A fitted model's guesses:

We ran ML-r²SCAN on Au₂InSn (P2₁/m) and found that its magnetic moment is 0.000 μB per atom.

When P₂₄H₂₄MnN₂O₈ (P-1) is calculated with ML-r2SCAN+rVV10, the magnetic moment is 0.053 μB per atom.